Approximate values from a learned model for real and hypothetical materials (not calculations):

## Li4TbGa6Al9 intermetallic [R-3m]
ML-r²SCAN results
formation energy: -0.2 eV/atom

## hexagonal NbAu2(10-10) deposited on CsCl-type LiTl(110)
ML-r2SCAN+rVV10 results
remark: this method failed a lab check
work of separation: 2.5 J/m²